ML-r2SCAN+rVV10 gives amorphous Ge15Te46S19Se20 (remark: a learned potential made the glass) a formation energy of -0.03 eV/atom.
ML-r2SCAN+rVV10 predicts that a-Zr0.61Ti0.33Nb0.06O2.03 (remark: a learned potential made the glass) has a formation energy of -3.51 eV/atom.
ML-r2SCAN+rVV10 gives amorphous Ti71Sc15Si14 oxide (remark: a learned potential made the glass) a formation energy of -3.31 eV/atom.
ML-r2SCAN+rVV10 predicts that amorphous Si86Al14 oxynitride with 50% N (remark: a learned potential made the glass) has a formation energy of -1.94 eV/atom.
ML-r2SCAN+rVV10 predicts that a-Ge0.58S0.2Ga0.13Se0.09 (remark: a learned potential made the glass) has a formation energy of -0.10 eV/atom.
ML-r2SCAN+rVV10 gives amorphous Ge16Sb7S47Te30 (remark: a learned potential made the glass) a formation energy of -0.11 eV/atom.
ML-r2SCAN+rVV10 predicts that a-W0.38Si0.29H0.23N0.1 (ρ = 1.934 g/cm³) (remark: a learned potential made the glass) has a formation energy of 0.13 eV/atom.
ML-r2SCAN+rVV10 gives a-Hf0.74Zr0.18Ge0.08O2 (remark: a learned potential made the glass) a formation energy of -3.57 eV/atom.
ML-r2SCAN predicts that W0.47Cu0.38Al0.15 amorphous alloy (remark: a learned potential made the glass) has a formation energy of 0.28 eV/atom.
ML-r2SCAN gives amorphous Co74Si11P7W8 (remark: a learned potential made the glass) a formation energy of -0.01 eV/atom.
ML-r2SCAN gives a-Cr0.39B0.3Co0.17Si0.14 (remark: a learned potential made the glass) a formation energy of -0.02 eV/atom.
ML-r2SCAN+rVV10 predicts that a-Ti0.51La0.49O1.75 (remark: a learned potential made the glass) has a formation energy of -3.61 eV/atom.